Predictions of a model fitted to DFT for real and hypothetical materials (not first-principles results)

We ran ML-r2SCAN+rVV10 on a (10$\bar{1}$4)-oriented HfMgSc$_2$Se$_6$ surface (R3) and found that its surface formation energy is 0.7 J/m².
We ran ML-r2SCAN+rVV10 on a (101)-oriented Ag$_2$MgSe$_4$Sn surface (I$\bar{4}$) and found that its surface formation energy is 0.5 J/m².
When the (001) surface of BH13C7N2 (P21/m) is calculated with ML-r2SCAN+rVV10, the surface formation energy is 0.1 J/m².
When the (111) surface of CaY2HfSe6 (C2/c) is calculated with ML-r²SCAN, the surface formation energy is 0.5 J/m².
When a (0001)-oriented Ag$_2$RaS$_4$Sn surface (P3$_1$21) is calculated with ML-r2SCAN+rVV10, the surface formation energy is 0.6 J/m².
When a (111)-oriented BiN$_4$Pb$_2$Rb surface (P4/mmm) is calculated with ML-r2SCAN+rVV10, the surface formation energy is 0.4 J/m².
When a (100)-oriented Al$_6$Os$_4$SnZn surface (P2) is calculated with ML-r²SCAN, the surface formation energy is 2.0 J/m².
We ran ML-r2SCAN+rVV10 on a (210)-oriented Mo$_3$N$_4$ surface (Pm$\bar{3}$m) and found that its surface formation energy is 1.1 J/m².
When the (010) surface of Lu2O2(O2) (C2/m) is calculated with ML-r²SCAN, the surface formation energy is 1.6 J/m².
We ran ML-r²SCAN on a (210)-oriented AsSc$_3$Se$_3$ surface (P4$_1$) and found that its surface formation energy is 0.6 J/m².
When the (150) surface of Y10Au3Zn4GaAl2As10 (C2) is calculated with ML-r²SCAN, the surface formation energy is 1.0 J/m².
When a (0001)-oriented C$_3$Hf$_2$Tl$_2$Zr$_2$ surface (P$\bar{3}$m1) is calculated with ML-r²SCAN, the surface formation energy is 0.6 J/m².